Surrogate-model predictions

film of hexagonal Ti2GaN(0001) on cubic PdCu3(111) by ML-r2SCAN+rVV10 → W_sep 4.5 J/m^2
P63/m Nb3S4(10-10) on I4/mcm Mo5Si3(100) by ML-r2SCAN+rVV10 → W_sep 2.3 J/m^2
film of tetragonal NbAs(103) on cubic LaMg(100) by ML-r2SCAN+rVV10 → W_sep 2.4 J/m^2
Ba(110) coating on ThO2(110) by ML-r2SCAN+rVV10 (remark: this method failed a lab check: a work of adhesion's change between two substrates) → W_sep 0.8 J/m^2
film of cubic LaTe(100) on hexagonal SrPd5(10-10) by ML-r2SCAN+rVV10 → W_sep 2.7 J/m^2
film of InSe(0001) (P63/mmc) on monoclinic ZnSiO3(100) by ML-r2SCAN+rVV10 → W_sep 0.4 J/m^2
R-3m Ti8C5(01-12) on Fm-3m Ca(100) by ML-r2SCAN+rVV10 → W_sep 1.4 J/m^2
Pm-3m PdCu3(100) on Cmc21 Ca3Ti2O7(110) by ML-r2SCAN+rVV10 (remark: this method failed a lab check: work of separation) → W_sep 1.1 J/m^2
film of orthorhombic ScGe(010) on cubic Ti2C(100) by ML-r2SCAN+rVV10 → W_sep 2.2 J/m^2
Fm-3m CaF2(110) on I-42d CuAlSe2(110) by ML-r2SCAN+rVV10 → W_sep 0.9 J/m^2
Fm-3m PrH2(111) on I4/mcm TlInSe2(100) by ML-r2SCAN+rVV10 (remark: this method failed a lab check: work of separation) → W_sep 1 J/m^2
Pm-3m ZrIr3(100) on Fm-3m CaSe(100) by ML-r2SCAN+rVV10 (remark: this method failed a lab check: work of separation) → W_sep 1.7 J/m^2